Surrogate-model predictions for known or invented materials (not calculations):

crystal & space group & case & theory & remark & result \\
\hline
TiSr2O4 & I4/mmm & nitrogen-for-oxygen substitution & ML-HSE & further charges may be stable & ε(+/0) − Ev 1.36 eV \\
stack with Sn oxide between amorphous SiO2 and amorphous HfO2 at a coverage of 3.6×10¹⁴ cations/cm² & - & - & ML-r²SCAN & a learned potential made the glass; this method failed a lab check; the HfO2 is largely crystalline & ΔVt -0.016 V \\
WZn3O6 & C2/c & - & ML-r²SCAN & - & directionally averaged lattice thermal conductivity κl at 300 K for a monoisotopic composition (Peierls–Boltzmann equation, r2SCAN) 2.18 W/(m·K) \\
amorphous Sn61Al39 oxide & - & - & ML-r2SCAN+rVV10 & a learned potential made the glass & density ρ 5.58 g/cm^3 \\
Nb3Au/AlGaN2(0001) & - & - & ML-r2SCAN with HSE06 band edges & this method failed a lab check & Schottky barrier Φn 1.03 eV \\
In0.5625Al0.4375As/InAs0.875P0.125 heterostructure grown on InP(001) & - & - & ML-HSE06+SOC & this method failed a lab check & VBO (first layer − the second layer) -0.30 eV \\
trigonal BaMg2As2(0001) on rhombohedral KLaO2(0001) & - & - & ML-r2SCAN+rVV10 with HSE06 band edges & - & VBO (film − the substrate) -0.53 eV \\
(121) NpTlF5 surface & Immm & - & an ML model of the study of adsorption in HSE06 (starting from r2SCAN+rVV10's structures) & - & ΔE_S* (HSE06) 0.89 eV \\
orthorhombic LaRh(001)/trigonal MgO2H2(0001) & - & - & ML-r2SCAN+rVV10 with HSE06 band edges & this method failed a lab check & Schottky barrier Φn 1.55 eV \\
Ag2Zn14SrBa3 & I-4m2 & - & ML-r²SCAN & - & bulk resistivity at room temperature 61 μΩ cm \\
(104) Bi2In9Zn surface & P4/mmm & - & ML-r²SCAN & - & surface energy σ 0.32 J m-2 \\
P42/nmc HfO2(101) on R-3m Sr2NI(0001) & - & - & ML-r2SCAN+rVV10 with HSE06 band edges & - & VBO (film − the substrate) -1.75 eV \\
CaCdSBr2 & Cm & - & ML-r2SCAN+rVV10 & - & CBM effective mass 0.37 m_0 \\
ZrTmN2 & P4/mmm & neutral nitrogen vacancy, N-rich regime & ML-r²SCAN & - & formation enthalpy 4.31 eV \\
cubic ZnGa2O4(110)/tetragonal AgInSe2(110) junction & - & - & ML-r2SCAN+rVV10 & this method failed a lab check & ideal work of separation (W_sep) 0.97 J m-2 \\
Be3Ti5 & Cmmm & - & ML-r²SCAN & - & estimated Eg 0.00 eV \\